{"compound": "Ra2CuHgO4", "space_group": "P4/mmm", "method": "ML-r2SCAN", "bulk modulus [GPa]": 73}
{"compound": "film of Os(0001) on lithium metasilicate-type Li2SiO3(100)", "method": "ML-r²SCAN+rVV10 with HSE06 band edges", "electron barrier [eV]": 3.75}
{"compound": "SrCs5MgS8", "space_group": "Immm", "system": "(001) surface", "method": "ML-r2SCAN", "surface energy [J/m²]": 0.18}
{"compound": "RuAl(110) on Ni2B(101) (CuAl2 structure)", "method": "ML-r²SCAN+rVV10", "remark": "this method failed a lab check", "work of separation [J/m²]": 4.39}
{"compound": "InAs1−xSbx (x = 0.125)/InxAl1−xSb (x = 0.125) heterojunction, strained to InAs0.5Sb0.5 (001)", "method": "ML-HSE06 with spin–orbit coupling", "remark": "this method failed a lab check", "hole barrier from the first layer into the second [eV]": -0.01}
{"compound": "ordered Cd0.5Zn0.5S", "space_group": "#26", "system": "Y at the Cd position, defect formation energy minimized over growth conditions", "method": "ML-r²SCAN with HSE06 band edges", "remark": "further charges may be stable", "formation energy with Fermi level in mid gap [eV]": 0.54}
{"compound": "Au12NiCu4Zn9Sc6", "space_group": "#139", "method": "ML-r2SCAN", "plasma frequency [eV]": 4.39}
{"compound": "amorphous Si55La31Ti14 oxide", "method": "ML-r²SCAN+rVV10", "remark": "a learned potential made the glass", "formation energy [eV/atom]": -3.29}
{"compound": "LiO(10-12) (P63/mmc)/YScO3(001) (Pnma) stack", "method": "ML-r²SCAN+rVV10 with HSE06 band edges", "valence offset (film less substrate) [eV]": 0.02}
{"compound": "Ge13H11BrO5", "space_group": "P-1", "method": "ML-r²SCAN+rVV10", "hole mass [m_e]": 1.88}
{"compound": "Hf(0001)/single-layer BiOCl", "method": "ML-r²SCAN+rVV10", "unrelaxed work of separation [J/m²]": 3.92}
{"compound": "Pb3O4(100) (Pbam) covered by LaSb5O12(10-14) (R-3m)", "method": "ML-r²SCAN+rVV10", "remark": "this method failed a lab check", "work of separation [J/m²]": 0.89}
{"compound": "ZrCa2O4", "space_group": "#1", "method": "ML-r²SCAN and HSE06", "static dielectric constant": 17.5}
{"compound": "RuAuGaSn", "space_group": "Amm2", "method": "ML-r2SCAN", "formation energy [eV per atom]": -0.17}
{"compound": "amorphous silicon magnesium lanthanum oxynitride (Mg/(Si+Mg+La) = 0.2, La/(Si+Mg+La) = 0.07, N/(N+O) = 0.36)", "method": "an ML model of a learned potential", "density [g/cm³]": 3.05}
{"compound": "boric oxide", "space_group": "#167", "system": "H interstitial defect", "method": "ML-r²SCAN with HSE06 band edges", "remark": "further charges may be stable", "transition level above valence band (+1/0) [eV]": 4.44}
{"compound": "InxGa1−xAs (x = 0.8125)/In0.6875Ga0.3125As0.375P0.625 heterojunction, strained to GaAs (001)", "method": "ML-HSE06 with spin–orbit coupling", "remark": "this method failed a lab check", "hole barrier from the first layer into the second [eV]": 0.40}
{"compound": "Zn2BaAsN", "space_group": "#63", "method": "ML-r2SCAN", "plasma frequency [eV]": 1.10}
{"compound": "LaCuSi2P4", "space_group": "#121", "method": "ML-HSE06", "formation energy [eV per atom]": -0.55}
{"compound": "Sr2SnS4(010) (Ama2) covered by YZn(110) (Pm-3m)", "method": "ML-r²SCAN+rVV10", "remark": "this method failed a lab check", "work of separation [J/m²]": 1.84}
{"compound": "TiK2Te3", "space_group": "#36", "system": "Te-site vacancy", "method": "ML-r²SCAN+rVV10 with HSE06 band edges", "remark": "further charges may be stable", "transition level above valence band (+1/0) [eV]": 1.11}
{"compound": "Sn9Ni43Al3Sr2", "space_group": "#36", "method": "ML-r2SCAN", "resistivity at 300 K [μΩ cm]": 47}
{"compound": "zinc manganite", "space_group": "#88", "method": "ML-r²SCAN+U", "mean electron effective mass [electron masses]": 1.61}
{"compound": "La0.5Y0.5Al0.75Sc0.25O3/NaTaxSb1−xO3 (x = 0.5) heterojunction, strained to NaSbO3 (001)", "method": "an ML model of a dielectric-dependent hybrid with spin–orbit coupling", "remark": "this method failed a lab check", "electron barrier from the first layer into the second [eV]": -1.81}